Please note that all values here are machine-learned estimates of the indicated method's results, not actual calculations or measurements. Some random noise has been added.

For Na(110)/TaB(111) with 6.6e14 atoms/cm² of silicon between film and substrate (remark: this method has passed no lab check, and failed one on pairs that react), the ML-predicted r²SCAN+rVV10 relaxed work of separation (cost per unit area of detaching the film, with the impurity on the more favourable face) is 1.09 J m⁻².
We consider Rh(111)/Si-terminated La₂SiO₅(010) with 4.8 nitrogen atoms per square nanometre between film and substrate (remark: not checked against measurements), for which the ML-predicted DFT (r2SCAN) film-substrate work of separation (including relaxation, with the impurity remaining on the surface where it is more stable) is 0.6 J m⁻².
If ML-predicted r²SCAN+rVV10 is used for a layer of Bi(0001) on a substrate of B-terminated HfB₂(0001) with oxygen at an areal density of 7.2 nm^-2 sandwiched between them (remark: this method has passed no lab check, and failed one on pairs that react), the resulting work of separation (relaxed separated slabs minus the joined interface, per unit area, with the impurity on its preferred side) is 1.0 J m⁻².
With the ML-predicted r²SCAN+rVV10 functional, the relaxed adhesion energy (work per area to split the interface, minimized over which surface keeps the impurity) for a film of Pb(111) on Al-terminated Ti₂AlC(0001) with 2.8e14 sulfur atoms per square centimetre at the interface (remark: this method has passed no lab check, and failed one on pairs that react) works out to 0.63 J m⁻².
ML-predicted r²SCAN+rVV10 puts the relaxed work of adhesion for the Ta(110)/YAlO₃(100) interface with 3.9 hydrogen atoms per square nanometre (remark: this method failed a lab check: a work of adhesion's change between two substrates) at 1.7 J m⁻².
The ML-predicted r²SCAN+rVV10 result for the interfacial work of separation of the Ir(111)-on-baddeleyite-type ZrO₂(111) interface carrying carbon at an areal density of 11.1 nm^-2 (remark: this method failed a lab check: a work of adhesion's change between two substrates) is 1.04 J m⁻².
With ML-predicted DFT (r2SCAN), the relaxed work of separation for Rh(111) on OsO₂(101) with 5.1e14 atoms/cm² of nitrogen where the two meet (remark: not checked against measurements) is 0.9 J m⁻².
With ML-predicted r²SCAN+rVV10, the relaxed film-substrate work of separation for Rh(111) deposited over a sheet density of 5.3e14 boron atoms per cm² on SrHfO₃(001) (remark: this method failed a lab check: a work of adhesion's change between two substrates) is 2.15 J m⁻².
The predicted relaxed interfacial work of separation for W(110) on LaAlO₃(101̄4) with 7.4 atoms/nm² of hydrogen trapped beneath the film (remark: not checked against measurements), using ML-predicted DFT (r2SCAN), is 1.01 J m⁻².
